Estimates, from a fitted model

For each compound: ML-estimated band gap energy [electronvolts]; ML-estimated Debye temperature Θ_D [kelvin]
Ag₂BaSiS₄ 2.40, 223
Rb3WO2F5 4.35, 198
Ca₃IrO₁₂ 1.25, 344
Sb0.2Na1.8SeO4 4.41, 336
NCl₃ 3.74, 160
Se₀.₈S₀.₂ 1.96, 154
Cd₀.₅Zn₀.₂S₀.₅Te₀.₈ 1.49, 200
Sr₂BeMoO₆ 2.61, 482
SrSn₀.₅₇Al₀.₄₃O₃ [Pnma] 4.55, 549
In₀.₈Ga₁.₂Se₃ 2.19, 215
Cd₃Bi₂(SeBr₄)₂ 2.47, 142
BaSrMn₂Sb₂O 0.64, 236
Ga₄Sb₃P 0.94, 299
Mo₀.₉Cr₀.₁Se₂ 1.33, 253
BaIn₂As₀.₃₂P₃.₆₈O₁₄ [C2/c] 4.01, 418
Cs2RbScBr6 4.24, 136
WSe0.85Te1.15 0.88, 176
CaBiIO₂ [Cmcm] 3.23, 202
V₀.₅P₁.₅PtO₇ [P2₁/c] 2.01, 366
RbAs₂AuSe₈ 1.51, 152
Cs₂NdCu₃Te₄ 1.30, 172
Na₀.₇₅Li₀.₂₅AlO₂ 6.38, 584
Zn₄HgS₅ 2.49, 281
Cs2AgCl2I 3.74, 117